A machine-learned model estimated all of the following values to approximate the stated functional; they are not calculations or measurements. Some random noise has been added.

As for the nearest-neighbour configuration of the Br_Ge substitutional defect and interstitial Mo in Ge, the binding energy (energy released when two neutral defects form a neutral pair) with estimated HSE06 comes out at 2.2 eV.
[estimated HSE06] The binding energy (separated minus paired, all defects neutral) for a single Ni interstitial and one Au atom in an interstitial position on neighbouring sites in In2O3 is 1.03 eV.
We consider Ni(111) on α-silicon nitride-type Si3N4(0001) with O impurities at 1.9e14 cm⁻² trapped beneath the film (remark: this method failed its lab check), for which the estimated r2SCAN+rVV10 relaxed separation work is 2.2 J/m².
Density functional theory with estimated r2SCAN+rVV10 puts the work of separation for an overlayer of Au(001) on bixbyite-type In2O3(110) with 1/4 ML of B at the buried interface (remark: this method failed a lab check: a work of adhesion's change between two substrates) at 0.8 J/m2.
For the segregation energy (final minus initial energy as the dopant leaves the semiconductor interior for the best interface site) for one Au atom in an interstitial position at the interface of RhSi on Ge(110) (remark: an idealized interface), the estimated r2SCAN value is -2.3 eV.
Applied to the F_i defect immediately neighbouring a substitutional Ti atom in silicon (remark: all defects neutral), estimated HSE06 gives the binding energy as 1.3 eV.
With exchange and correlation described by estimated HSE06, the binding energy (neutral pair relative to its separate neutral parts, positive if bound) for Ru on the Zn sublattice paired with an interstitial Nb atom at nearest-neighbour distance in wurtzite ZnO is 3.83 eV.
Evaluating the neutral-pair binding energy (positive when the pair is more stable than its separate neutral parts) for Ge on the Si sublattice next to substitutional Pt in silicon with estimated HSE06 gives about -0.5 eV.
The estimated r2SCAN functional places the segregation energy per dopant atom for the Pt_i defect at an interface site in the HfRh3/Si(111) stack (remark: an idealized interface) at about -3.27 eV.
